Estimates, from a fitted model

Columns: ML-estimated tensile modulus [GPa]; ML-estimated melting point T_m [K]; ML-estimated volume per atom [Å^3]; ML-estimated incompressibility [GPa]
SmNi1.2Co2.8Ga (P6/mmm), 146, 1393, 14.6, 120
Ta0.54Fe0.37Al0.081Ga0.009 (R-3m), 256, 1956, 14.9, 220
Sm3Cr5O12, 231, 2495, 11.5, 190
Pt3.42Rh0.58, 189, 1808, 14.9, 270
Zn3.63Ge0.37N0.95 (I4/mcm), 118, 908, 14.3, 90
Zr0.05Nb0.95C0.87, 443, 3420, 11.5, 280
Cs3LaZn3Br12, 15.8, 743, 36, 12
SiC1.017P0.0105B0.0045, 424, 2730, 10.4, 210